amorphous Hf41La23Si21Ti15 oxide | ML-r2SCAN+rVV10 (remark: a learned potential made the glass) | elastic modulus: 104 GPa
amorphous Al25Te57Ge18 | ML-r2SCAN+rVV10 (remark: a learned potential made the glass) | elastic modulus: 28.2 GPa
Co₇₁B₂₀Ti₉ amorphous alloy | ML-DFT-r2SCAN (remark: a learned potential made the glass; the modulus is about 15% above a fully relaxed glass's) | elastic modulus: 180 GPa
a-Ge₆₀Te₃₁In₉ | ML-r2SCAN+rVV10 (remark: a learned potential made the glass) | elastic modulus: 46.6 GPa
amorphous La₂O₃-doped SiO₂ (11.7 mol% La₂O₃) | ML-r2SCAN+rVV10 (remark: a learned potential made the glass) | elastic modulus: 65 GPa
amorphous Sn55Zn24In21 oxide | ML-r2SCAN+rVV10 (remark: a learned potential made the glass) | elastic modulus: 118 GPa
a-B₂O₃-Al₂O₃-ZrO₂ (molar ratio 62.4:21.1:16.5) | ML-r2SCAN+rVV10 (remark: a learned potential made the glass) | elastic modulus: 55 GPa
a-S₅₅Sb₄₅ | ML-r2SCAN+rVV10 (remark: a learned potential made the glass) | elastic modulus: 19.9 GPa
a-SiO₂-Bi₂O₃-Nb₂O₅ (molar ratio 63:20.5:16.4) | ML-r2SCAN+rVV10 (remark: a learned potential made the glass) | elastic modulus: 57 GPa
a-Ge₈₂Sb₉Te₉ | ML-r2SCAN+rVV10 (remark: a learned potential made the glass) | elastic modulus: 62 GPa
Fe₈₅P₉W₃Ta₃ amorphous alloy | ML-DFT-r2SCAN (remark: a learned potential made the glass; the modulus is about 15% above a fully relaxed glass's) | elastic modulus: 149 GPa
a-SrO-HfO₂ (molar ratio 61:39) | ML-r2SCAN+rVV10 (remark: a learned potential made the glass) | elastic modulus: 74 GPa